Machine-learning estimates, not calculations

Formula; Method; Remark; Result
Ce(001) in contact with C-terminated WC(0001) (tungsten carbide type); surrogate r2SCAN+rVV10; this method has passed no lab check, and failed one on pairs that react; interfacial cleavage energy 6.13 J m⁻²
Ti2GaN(0001) [P6_3/mmc]/Li2S(111) [Fm-3m]; surrogate r2SCAN+rVV10; this method failed a lab check: work of separation; work of separation (WoS) 1.04 J m⁻²
VB2(10-11) [P6/mmm]/TaSi2(10-11) [P6_422]; surrogate r2SCAN+rVV10; -; work of separation (WoS) 3.01 J m⁻²
Nb(110) in contact with CoSi(001) (FeSi type); surrogate r2SCAN+rVV10; this method has passed no lab check, and failed one on pairs that react; interfacial cleavage energy 4.34 J m⁻²
I4/mmm TiGa3(101) on P-6m2 ZrTe(11-20); surrogate r2SCAN+rVV10; -; work of separation (WoS) 1.97 J m⁻²
MoP(10-10) [P-6m2]/AgInTe2(001) [I-42d]; surrogate r2SCAN+rVV10; this method failed a lab check: work of separation; work of separation (WoS) 0.99 J m⁻²
MgAu(110) [Pm-3m]/HfSiO4(101) [I4_1/amd]; surrogate r2SCAN+rVV10; this method failed a lab check: work of separation; work of separation (WoS) 1.76 J m⁻²
LaRh2(100) [Fd-3m]/Mg(10-10) [P6_3/mmc]; surrogate r2SCAN+rVV10; -; work of separation (WoS) 2.45 J m⁻²
Cr(100) [Im-3m]/NbRuSb(110) [F-43m]; surrogate r2SCAN+rVV10; this method failed a lab check: work of separation; work of separation (WoS) 2.66 J m⁻²
CuPd(110) in contact with B-terminated MgB2(0001) (aluminium diboride type); surrogate r2SCAN+rVV10; this method has passed no lab check, and failed one on pairs that react; interfacial cleavage energy 4.08 J m⁻²
P6/mmm CoSn(10-10) on P63/mmc Lu(10-10); surrogate r2SCAN+rVV10; -; work of separation (WoS) 3.43 J m⁻²
I4/m Ti5Te4(110) on P63/mmc SrAgP(10-12); surrogate r2SCAN+rVV10; this method failed a lab check: work of separation; work of separation (WoS) 0.88 J m⁻²
Pb3O4(100) [Pbam]/HfO2(10-1) [P2_1/c]; surrogate r2SCAN+rVV10; -; work of separation (WoS) 1.03 J m⁻²
Ti2AlC(0001) [P6_3/mmc]/LaCu2(0001) [P6/mmm]; surrogate r2SCAN+rVV10; -; work of separation (WoS) 3.76 J m⁻²
Sb2Se3(100) [Pnma]/Cu2HgGeS4(001) [I-42m]; surrogate r2SCAN+rVV10; -; work of separation (WoS) 0.33 J m⁻²
Zr5Te4(110) [I4/m]/MoO3(100) [Pnma]; surrogate r2SCAN+rVV10; this method failed a lab check: work of separation; work of separation (WoS) 1.24 J m⁻²
RuAl(100) [Pm-3m]/BaBiO3(010) [C2/m]; surrogate r2SCAN+rVV10; this method failed a lab check: work of separation; work of separation (WoS) 2.89 J m⁻²
ScSb(100) [Fm-3m]/GaP(100) [F-43m]; surrogate r2SCAN+rVV10; this method failed a lab check: work of separation; work of separation (WoS) 0.72 J m⁻²
Zr(0001) [P6_3/mmc]/K(100) [Im-3m]; surrogate r2SCAN+rVV10; -; work of separation (WoS) 0.91 J m⁻²
Pt2Si3(0001) [P6_3/mmc]/Mo2C(101) [Pbcn]; surrogate r2SCAN+rVV10; -; work of separation (WoS) 3.58 J m⁻²
Cr2AlC(0001) [P6_3/mmc]/Sr4As2O(001) [I4/mmm]; surrogate r2SCAN+rVV10; this method failed a lab check: work of separation; work of separation (WoS) 1.5 J m⁻²
Cmcm HfGe2(010) on P63/mmc Ti(10-11); surrogate r2SCAN+rVV10; -; work of separation (WoS) 4.39 J m⁻²
Mn2Au(001) [I4/mmm]/Rb2CaH4(001) [I4/mmm]; surrogate r2SCAN+rVV10; this method failed a lab check: work of separation; work of separation (WoS) 0.57 J m⁻²
I4/mmm Pr2O2Te(101) on Fm-3m Rb2O(111); surrogate r2SCAN+rVV10; -; work of separation (WoS) 0.93 J m⁻²